Surrogate-model predictions

ML-predicted r2SCAN+rVV10 gives B2 PrHg(110) with a body-centered cubic W(100) overlayer a work of separation of 3.14 J m-2.